Surrogate-model predictions

surrogate r2SCAN predicts that diffusing Mo interstitials [+1] in zinc-blende GaSb has an activation energy for migration of 0.98 eV.
estimated r2SCAN predicts that chromium migration by the interstitial mechanism in BN in P63/mmc (hexagonal, charge +1) has a long-range migration barrier of 0.31 eV.
estimated r2SCAN predicts that B_Cd + V_Cd complex in charge state -1 in zinc-blende CdTe has a migration barrier of 1.98 eV.
ML-HSE06 gives Sn migration by the interstitial mechanism in Y3Al5O12 in Ia-3d (garnet, charge +4) a hopping barrier for long-range diffusion of 1.65 eV.
surrogate HSE06 predicts that the 0 state of vacancy-assisted C on Zn sites (with V_Zn) in wurtzite ZnO has a migration barrier of 2.87 eV.
ML-predicted HSE06 gives F substituting O and migrating via a O vacancy carrying total charge +1 in TiO2 (anatase) a long-range migration barrier of 2.49 eV.
estimated r2SCAN predicts that the Nb_Si–V_Si complex in charge state 0 in Si in Fd-3m (diamond-cubic) has a diffusion barrier of 2.23 eV.
ML-HSE06 gives the interstitial C atom in the -2 charge state in β-Si3N4 a kinetic barrier to long-range diffusion of 1.11 eV.